Estimated by a model fitted to DFT

crystal  method  remark  work of separation W_sep [J/m^2]
NbRh3(100)/NiSb2(010) interface  estimated r2SCAN+rVV10  -  3.2
Li(100)/ScTaO4(010) interface  estimated r2SCAN+rVV10  this method failed a lab check: work of separation  1.2
NbTe2(10-1)/SrWO4(112) interface  estimated r2SCAN+rVV10  this method failed a lab check: work of separation  0.4
P4/nmm ZrS(001) on Fm-3m NaCl(100)  estimated r2SCAN+rVV10  this method failed a lab check: work of separation  0.3
Fm-3m PbS(110) on R-3m RbErO2(10-14)  estimated r2SCAN+rVV10  -  0.6
I4/mmm Pt2Si(100) on Fm-3m KI(110)  estimated r2SCAN+rVV10  this method failed a lab check: work of separation  0.6
BaCu2O2(100)/LaBO3(011) interface  estimated r2SCAN+rVV10  -  1.4
TiTc(100)/Mo5Si3(100) interface  estimated r2SCAN+rVV10  -  5.2
Im-3m Fe(110) on Fm-3m NaBr(100)  estimated r2SCAN+rVV10  this method failed a lab check: work of separation  0.4
RbLaO2(0001)/Bi2O2S(110) interface  estimated r2SCAN+rVV10  -  0.6
Ni3P(100)/body-centered cubic W(100) interface  estimated r2SCAN+rVV10  -  5.6
CaSe(100)/CsPbCl3(100) interface  estimated r2SCAN+rVV10  -  0.6